{"compound": "CsS₇SiSm₃", "space_group": "P6₃, no. 173", "method": "ML-r²SCAN", "largest longitudinal piezoelectric modulus d [pC/N]": 12.8}
{"compound": "Pd₂S₂₄SnTl₁₂", "space_group": "I4₁, no. 80", "method": "ML-r²SCAN", "largest longitudinal piezoelectric modulus d [pC/N]": 11.5}
{"compound": "O₅Sr₂Y₂", "space_group": "Cmc2₁, no. 36", "method": "ML-r2SCAN+U and HSE06", "largest longitudinal piezoelectric modulus d [pC/N]": 8.6}
{"compound": "Ag3VSe4", "space_group": "Pmn21", "method": "ML-r²SCAN", "largest longitudinal piezoelectric modulus d [pC/N]": 17.9}
{"compound": "Mg₆O₂₀S₅Sr₄", "space_group": "Cm, no. 8", "method": "ML-r2SCAN+U and HSE06", "largest longitudinal piezoelectric modulus d [pC/N]": 7.3}
{"compound": "Mg₅OSe₄", "space_group": "I4, no. 79", "method": "ML-r2SCAN+rVV10 and r2SCAN", "largest longitudinal piezoelectric modulus d [pC/N]": 5.6}
{"compound": "N₃NaSn₂", "space_group": "Cmc2₁, no. 36", "method": "ML-r²SCAN", "largest longitudinal piezoelectric modulus d [pC/N]": 8.5}
{"compound": "HgS₃Zn₂", "space_group": "Fdd2, no. 43", "method": "ML-r²SCAN", "largest longitudinal piezoelectric modulus d [pC/N]": 4.7}
{"compound": "As₂BaCaCd₅Sb₄", "space_group": "Cmc2₁, no. 36", "method": "ML-r2SCAN+rVV10 and r2SCAN", "largest longitudinal piezoelectric modulus d [pC/N]": 3.7}
{"compound": "O₇Ti₂Yb₂", "space_group": "P2₁, no. 4", "method": "ML-r²SCAN", "largest longitudinal piezoelectric modulus d [pC/N]": 6.2}
{"compound": "AlF₅Sr", "space_group": "P2₁, no. 4", "method": "ML-r²SCAN", "largest longitudinal piezoelectric modulus d [pC/N]": 12.1}
{"compound": "ClScTe", "space_group": "P6₃mc, no. 186", "method": "ML-r2SCAN+rVV10 and r2SCAN", "largest longitudinal piezoelectric modulus d [pC/N]": 5.8}
{"compound": "SSb₂Se₂", "space_group": "R3m, no. 160", "method": "ML-r2SCAN+rVV10 and r2SCAN", "largest longitudinal piezoelectric modulus d [pC/N]": 35.0}
{"compound": "HfNbNiO₆", "space_group": "P4₂nm, no. 102", "method": "ML-r2SCAN+U and HSE06", "largest longitudinal piezoelectric modulus d [pC/N]": 1.7}
{"compound": "La₃O₇W", "space_group": "P2₁2₁2₁, no. 19", "method": "ML-r2SCAN+U and HSE06", "largest longitudinal piezoelectric modulus d [pC/N]": 0.9}
{"compound": "Ac₃Al₂Fe₃H₂₄Na₃", "space_group": "Cmc2₁, no. 36", "method": "ML-r²SCAN", "largest longitudinal piezoelectric modulus d [pC/N]": 6.1}
{"compound": "Ca3Fe4O9", "space_group": "Cmm2", "method": "ML-r²SCAN", "largest longitudinal piezoelectric modulus d [pC/N]": 3.8}
{"compound": "AlCa₂FO₉Si₂Ti", "space_group": "P1, no. 1", "method": "ML-r²SCAN", "largest longitudinal piezoelectric modulus d [pC/N]": 1.7}
{"compound": "SbCrTeO6", "space_group": "P42nm", "method": "ML-PBEsol+U", "largest longitudinal piezoelectric modulus d [pC/N]": 0.2}
{"compound": "HfTi2CuO7", "space_group": "P-421m", "method": "ML-r2SCAN+U and HSE06", "largest longitudinal piezoelectric modulus d [pC/N]": 3.4}
{"compound": "Bi4Se5S", "space_group": "Cm", "method": "ML-r2SCAN+rVV10 and r2SCAN", "largest longitudinal piezoelectric modulus d [pC/N]": 12.7}
{"compound": "O₅W₂Zn", "space_group": "I4₁22, no. 98", "method": "ML-r²SCAN", "largest longitudinal piezoelectric modulus d [pC/N]": 0.4}
{"compound": "PdAl31O48", "space_group": "R3", "method": "ML-r2SCAN and HSE06", "largest longitudinal piezoelectric modulus d [pC/N]": 0.9}
{"compound": "Al₄CdMgO₈", "space_group": "Pm, no. 6", "method": "ML-r2SCAN+U and HSE06", "largest longitudinal piezoelectric modulus d [pC/N]": 4.3}
{"compound": "BGa₃P₄", "space_group": "P4̄3m, no. 215", "method": "ML-r²SCAN", "largest longitudinal piezoelectric modulus d [pC/N]": 0.9}
{"compound": "Cs₂Ga₄Li₄O₁₂Zn₃", "space_group": "Cmm2, no. 35", "method": "ML-r²SCAN", "largest longitudinal piezoelectric modulus d [pC/N]": 4.8}
{"compound": "LiO₇P₂V", "space_group": "P2₁, no. 4", "method": "ML-r2SCAN+U and HSE06", "largest longitudinal piezoelectric modulus d [pC/N]": 2.7}
{"compound": "Ag₂CdGeS₂Se₂", "space_group": "C2, no. 5", "method": "ML-r2SCAN+rVV10 and r2SCAN", "largest longitudinal piezoelectric modulus d [pC/N]": 9.7}
{"compound": "HgTe₂Zn", "space_group": "Cm, no. 8", "method": "ML-r2SCAN+rVV10 and r2SCAN", "largest longitudinal piezoelectric modulus d [pC/N]": 1.9}
{"compound": "N₃PSi", "space_group": "P2₁, no. 4", "method": "ML-r²SCAN", "largest longitudinal piezoelectric modulus d [pC/N]": 2.0}
{"compound": "Ag₂GeHgO₂Se₂", "space_group": "C2, no. 5", "method": "ML-r2SCAN+rVV10 and r2SCAN", "largest longitudinal piezoelectric modulus d [pC/N]": 23.1}
{"compound": "CsErMgTe3", "space_group": "Cc", "method": "ML-r2SCAN+rVV10 and r2SCAN", "largest longitudinal piezoelectric modulus d [pC/N]": 4.8}